Estimates, from a fitted model

# ML-estimated Debye temperature [K]
MnCu2Si, 340
SrVGa3 (space group I4mm), 310
HfRh2, 300
PrSn2Pd2, 220
Cr0.3Mn0.7S (space group Fm-3m), 330
Ga2Pd, 250
Cs2Co, 79
Os2P, 360
Cr2H8C2S4N8O7, 290
Al0.3Ga0.7Ti3, 440
Nd0.85Os0.04Fe3.96Sb12, 300
CeRh3S5, 350
Hf3Fe7, 380
GaSnTe3, 170
Ba0.38Sr0.62Pb3, 130
Nb0.8Zr0.2 (space group Im-3m), 240